Estimates for ideal, clean interfaces

When a hexagonal Re(10-10)/orthorhombic Pd7Se4(010) stack is calculated with estimated r2SCAN+rVV10, the W_sep is 3.2 J/m².
We ran estimated r2SCAN+rVV10 on a cubic Cu(111)/cubic Co(110) stack and found that its W_sep is 3.3 J/m².